Values estimated by a neural network for materials that may not exist (not first-principles results).

When HfMg2ZrSc4N8 [P-6, #174] is calculated with ML-r2SCAN meta-GGA, the shear modulus is 145 GPa.
We ran ML-r2SCAN meta-GGA on ZnCd3Se4 [P-4m2] and found that its shear modulus is 17.8 GPa.
When ZrOs2 [Fd-3m, #227] is calculated with ML-r2SCAN meta-GGA, the shear modulus is 84 GPa.
We ran ML-r2SCAN meta-GGA on Al2Ti2SnPbSiO13 [P3, #143] and found that its shear modulus is 84 GPa.
When Zr6Rh16Si7 [Fm-3m, #225] is calculated with ML-r2SCAN meta-GGA, the shear modulus is 98 GPa.
When Al3AgCu4O8 [C2/m, #12] is calculated with ML-r2SCAN+U, the shear modulus is 64 GPa.
We ran ML-r2SCAN meta-GGA on Zr9FeTeRh3Pb3 [P4/mmm] and found that its shear modulus is 38.2 GPa.
When Sc17Ge6SeO36 [P1] is calculated with ML-r2SCAN meta-GGA, the shear modulus is 69 GPa.
When LiZnAgSnTe2S2 [C2/c, #15] is calculated with ML-r2SCAN meta-GGA, the shear modulus is 15.8 GPa.
When V4Cr3Ni [Pmmm, #47] is calculated with ML-r2SCAN meta-GGA, the shear modulus is 75 GPa.
When Zr3Zn4Ga2 [C2/m] is calculated with ML-r2SCAN meta-GGA, the shear modulus is 82 GPa.
We ran ML-r2SCAN meta-GGA on Ni3O [I4/mcm, #140] and found that its shear modulus is 56 GPa.